compound & space group & system & theory & remark & result \\
\hline
C2/c Nb2O5(100) on Cmcm Ta3N5(110) & - & - & ML-r²SCAN+rVV10 with HSE06 band edges & - & valence band discontinuity ΔE$_{v}$ (positive if higher in the film) -2.13 eV \\
RbCuCdSe2 & Cmme & - & ML-HSE & - & predicted electronic band gap 2.75 eV \\
Sc$_{2}$AuAs$_{7}$ & P$\bar{4}$m2 & Au–As antisite pair, charge: 0 & ML-r²SCAN & - & formation energy of a pair of neighbouring anti-site defects 0.67 eV \\
SrMg$_{2}$AlN$_{3}$ & Pbca & - & ML-HSE & - & predicted electronic band gap 3.49 eV \\
Zn$_{3}$Ga$_{2}$Se$_{6}$ & R3 & - & ML-r²SCAN & - & hole effective mass m$_{p}$* 0.91 m_e \\
amorphous Te55Nb28Ti10Pt7 oxide & - & - & ML-r²SCAN with HSE06's shift & a learned potential made the glass; this method failed a lab check & predicted band gap energy by the Tauc method 3.57 eV \\
nitrogen in titanium at 600 K & - & - & ML-r²SCAN & - & grain boundary segregation free energy -0.06 eV \\
La$_{2}$Hf$_{2}$O$_{5}$Se$_{2}$ & I4/mmm & - & ML-r²SCAN & - & clamped-ion dielectric permittivity ε(∞) 5.21 \\